Learned estimates of DFT results for materials that may not exist (not first-principles results)

With ML-r2SCAN+rVV10 with HSE06 band edges, we obtain for the GaSe(0001) (P-6m2)/CuInS2(101) (I-42d) heterojunction a barrier height for holes going from the film to the substrate of 0.4 eV.
Calculations on the Bi2O2Se(112) (I4/mmm)/ZnSiO3(100) (C2/c) heterojunction, coincidence cell 2 with ML-r2SCAN+rVV10 with HSE06 band edges yield a barrier height for holes going from the film to the substrate of 2.1 eV.
Calculations on the GaSb(110) (F-43m)/Pb2ZrTiO6(110) (I4mm) [perovskite (100)] heterojunction with ML-r2SCAN+rVV10 with HSE06 band edges yield a barrier height for holes going from the film to the substrate of 2.4 eV.
With ML-r2SCAN+rVV10 with HSE06 band edges, we obtain for P4/nmm LaCuOS(101) on R-3m MgB9N(0001) a barrier height for holes going from the film to the substrate of -0.1 eV.
Calculations on the MgAl2O4(111) (Fd-3m)/NaN3(01-12) (R-3m) heterojunction with ML-r2SCAN+rVV10 with HSE06 band edges yield a barrier height for holes going from the film to the substrate of -0.2 eV.
With ML-r2SCAN+rVV10 with HSE06 band edges, we obtain for the Ca2ZnN2(001) (I4/mmm)/Ba3TiS5(001) (I4/mcm) heterojunction a barrier height for holes going from the film to the substrate of 0.8 eV.
With ML-r2SCAN+rVV10 with HSE06 band edges, we obtain for the HfS2(0001) (P-3m1)/Pb2ZrTiO6(110) (I4mm) [perovskite (100)] heterojunction a barrier height for holes going from the film to the substrate of -1.0 eV.
With ML-r2SCAN+rVV10 with HSE06 band edges, we obtain for the KTaO3(110) (Pm-3m)/SrTe(100) (Fm-3m) heterojunction a barrier height for holes going from the film to the substrate of -3.1 eV.
With ML-r2SCAN+rVV10 with HSE06 band edges, we obtain for P21/c NdS2(011) on F-43m SiC(110) (remark: 4f levels left out) a barrier height for holes going from the film to the substrate of 0.8 eV.
With ML-r2SCAN+rVV10 with HSE06 band edges, we obtain for the Gd2Ti2O7(100) (Fd-3m)/CdSe(11-20) (P6_3mc) heterojunction (remark: 4f levels left out) a barrier height for holes going from the film to the substrate of -1.8 eV.
With ML-r2SCAN+rVV10 with HSE06 band edges, we obtain for the AgYTe2(100) (P-42_1m)/GaAs(111)A (F-43m) heterojunction, coincidence cell 3 a barrier height for holes going from the film to the substrate of 0.1 eV.
Calculations on the ZnTe(110) (F-43m)/CsPbCl3(110) (Pm-3m) heterojunction with ML-r2SCAN+rVV10 with HSE06 band edges yield a barrier height for holes going from the film to the substrate of 0.7 eV.
Calculations on the AuBr(001) (P4_2/ncm)/GeO2(110) (P4_2/mnm) heterojunction with ML-r2SCAN+rVV10 with HSE06 band edges yield a barrier height for holes going from the film to the substrate of 3.3 eV.
With ML-r2SCAN+rVV10 with HSE06 band edges, we obtain for the Sr3As4(110) (Fdd2)/CrN(100) (Fm-3m) heterojunction a barrier height for holes going from the film to the substrate of 0.4 eV.
Calculations on the Sb2Te2Se(0001) (R-3m)/La4Ti3O12(0001) (R-3) heterojunction with ML-r2SCAN+rVV10 with HSE06 band edges yield a barrier height for holes going from the film to the substrate of 1.6 eV.
Calculations on the NaYS2(10-14) (R-3m)/AlInP2(001) (P-4m2) [zincblende (100)] heterojunction, coincidence cell 3 with ML-r2SCAN+rVV10 with HSE06 band edges yield a barrier height for holes going from the film to the substrate of -1.5 eV.
With ML-r2SCAN+rVV10 with HSE06 band edges, we obtain for 4H SiC(11-20) on P63mc MgTe(11-20), fit 2 a barrier height for holes going from the film to the substrate of -0.3 eV.
Calculations on the BaGeO3(001) (P2_12_12_1)/CaMoO4(001) (I4_1/a) heterojunction with ML-r2SCAN+rVV10 with HSE06 band edges yield a barrier height for holes going from the film to the substrate of 0.3 eV.
With ML-r2SCAN+rVV10 with HSE06 band edges, we obtain for the MoO3(100) (Pnma)/GdAlO3(100) (Pnma) heterojunction (remark: 4f levels left out) a barrier height for holes going from the film to the substrate of -1.5 eV.
With ML-r2SCAN+rVV10 with HSE06 band edges, we obtain for the LiOH(001) (P4/nmm)/TiO2(100) (P4_2/mnm) heterojunction, coincidence cell 2 a barrier height for holes going from the film to the substrate of 1.9 eV.
Calculations on P31c Ge3N4(10-10) on Cc Cu2GeSe3(010), fit 2 with ML-r2SCAN+rVV10 with HSE06 band edges yield a barrier height for holes going from the film to the substrate of -1.4 eV.
With ML-r2SCAN+rVV10 with HSE06 band edges, we obtain for the Ba3Nb2O8(01-12) (R-3m)/BN(100) (F-43m) heterojunction a barrier height for holes going from the film to the substrate of -2.2 eV.
Calculations on the HfS2(0001) (P-3m1)/HfO2(110) (Fm-3m) heterojunction with ML-r2SCAN+rVV10 with HSE06 band edges yield a barrier height for holes going from the film to the substrate of -0.4 eV.
Calculations on the CaSnO3(01-12) (R-3)/Cs2S(100) (Pnma) heterojunction with ML-r2SCAN+rVV10 with HSE06 band edges yield a barrier height for holes going from the film to the substrate of -2.4 eV.